Surrogate-model predictions

Pt(111) on Mo-ended SrMoO3(001) (cubic perovskite structure)
functional: surrogate r²SCAN+rVV10
remark: this method has passed no lab check, and failed one on pairs that react
work of separation: 2.43 J/m²

BaMoO3 (110) [Pm-3m]/In (101) [I4/mmm] junction
functional: surrogate r²SCAN+rVV10
work of separation: 0.73 J/m²

TbZn (111) [Pm-3m]/Hf2S (0001) [P63/mmc] junction
functional: surrogate r²SCAN+rVV10
work of separation: 3.08 J/m²

GaSb (100) [F-43m]/CsPbBr3 (100) [Pm-3m] junction
functional: surrogate r²SCAN+rVV10
work of separation: 0.58 J/m²

Ir (110) [Fm-3m]/AlInAs2 (100) [P-4m2] [zincblende (110)] junction
functional: surrogate r²SCAN+rVV10
remark: this method failed a lab check: work of separation
work of separation: 3.49 J/m²

Fm-3m Co(111) on P6422 TaSi2(10-10)
functional: surrogate r²SCAN+rVV10
work of separation: 4.13 J/m²

PtCoO2 (01-12) [R-3m]/SrSn (001) [Cmcm] junction
functional: surrogate r²SCAN+rVV10
work of separation: 1.61 J/m²

P-3m1 NiTe2(0001) on Fm-3m NaCl(110)
functional: surrogate r²SCAN+rVV10
remark: this method failed a lab check: work of separation
work of separation: 0.24 J/m²

Fdd2 Y3Ge5(010) on R3c Ag3AsSe3(11-20)
functional: surrogate r²SCAN+rVV10
remark: this method failed a lab check: work of separation
work of separation: 1.38 J/m²

MoO3 (100) [Pnma]/Ca3Ti2O7 (100) [Cmc21] junction
functional: surrogate r²SCAN+rVV10
work of separation: 0.64 J/m²

Ir (111) [Fm-3m]/CuSbS2 (001) [Pnma] junction
functional: surrogate r²SCAN+rVV10
remark: this method failed a lab check: work of separation
work of separation: 1.94 J/m²

HgIn (01-12) [R-3m]/PbTiO3 (210) [P4mm] junction
functional: surrogate r²SCAN+rVV10
remark: this method failed a lab check: work of separation
work of separation: 0.86 J/m²

FeNi3 (111) [Pm-3m]/ZrO2 (101) [P42/nmc] junction
functional: surrogate r²SCAN+rVV10
remark: this method failed a lab check: work of separation
work of separation: 1.49 J/m²

C (0001) [P63/mmc]/LaCd (111) [Pm-3m] junction
functional: surrogate r²SCAN+rVV10
work of separation: 0.81 J/m²

P63/mmc NbSe2(0001) on I41/a ZrGeO4(112)
functional: surrogate r²SCAN+rVV10
remark: this method failed a lab check: work of separation
work of separation: 0.45 J/m²

N-ended TaN (10−12) (tungsten carbide type) with an AgMg (110) overlayer
functional: surrogate r²SCAN+rVV10
remark: this method has passed no lab check, and failed one on pairs that react
work of separation: 2.15 J/m²

Li (111) [Im-3m]/Zr2Si (101) [I4/mcm] junction
functional: surrogate r²SCAN+rVV10
work of separation: 1.83 J/m²

NiSb2 (010) [Pnnm]/Cu2HgGeS4 (001) [I-42m] junction
functional: surrogate r²SCAN+rVV10
remark: this method failed a lab check: work of separation
work of separation: 0.62 J/m²

SrZnF4 (001) [I41/a]/NaCl (100) [Fm-3m] junction
functional: surrogate r²SCAN+rVV10
work of separation: 0.69 J/m²

anti-rutile-structured Ti2N (111) with an In (101) overlayer
functional: surrogate r²SCAN+rVV10
remark: this method has passed no lab check, and failed one on pairs that react
work of separation: 1.85 J/m²

ZrTe (11-20) [P-6m2]/Al (100) [Fm-3m] junction
functional: surrogate r²SCAN+rVV10
work of separation: 1.44 J/m²

Ta2C (01-11) [P-3m1]/ZrGeO4 (103) [I41/a] junction
functional: surrogate r²SCAN+rVV10
remark: this method failed a lab check: work of separation
work of separation: 2.56 J/m²

BiTi8O7 (010) [Cmmm]/CuPN2 (100) [I-42d] junction
functional: surrogate r²SCAN+rVV10
remark: this method failed a lab check: work of separation
work of separation: 2.54 J/m²

P63/mmc Zr2InN(0001) on Pm-3m ZrRh3(100)
functional: surrogate r²SCAN+rVV10
work of separation: 5.69 J/m²